Machine-learning estimates, not calculations

Crystal & Case & Theory & Remark & 0/-1 charge-state transition energy above the VBM [eV] \\
\hline
monoclinic HfO2 & Na on Hf's site next to interstitial Fe & ML-HSE06 & shallow levels aren't counted & 2.74 \\